compound & space group & theory & remark & result \\
\hline
AgPaSe$_3$ & No. 12 & ML-r²SCAN+rVV10 & - & energy of formation -1.04 eV/atom \\
TlMnZrTe$_3$ & No. 139 & ML-r²SCAN+rVV10 & - & bulk modulus 35.8 GPa \\
amorphous In44Ga28Sn15Zn13 oxide & - & ML-r²SCAN & a learned potential made the glass & static dielectric constant 14.6 \\
perovskite CaSnO$_3$(010) on a cubic CsF(110) substrate & - & ML-r²SCAN+rVV10 with HSE06 band edges & - & valence offset (film less substrate) 1.79 eV \\